Estimated by a model fitted to DFT

{"compound": "cubic GaSb (111)A covered by rhombohedral Al₄C₃ (0001)", "method": "ML-estimated r2SCAN+rVV10", "work of separation W_sep [J/m2]": 0.5}
{"compound": "R-3 CaPtF6(01-12) on Fm-3m ZrO2(110)", "method": "ML-estimated r2SCAN+rVV10", "work of separation W_sep [J/m2]": 0.8}
{"compound": "tetragonal Ba₂ZrO₄ (001) covered by cubic LaMg₂ (100)", "method": "ML-estimated r2SCAN+rVV10", "remark": "this method failed a lab check: work of separation", "work of separation W_sep [J/m2]": 1.3}
{"compound": "P-3m1 SrMg2N2(0001) on P42/mnm MgF2(100)", "method": "ML-estimated r2SCAN+rVV10", "work of separation W_sep [J/m2]": 0.6}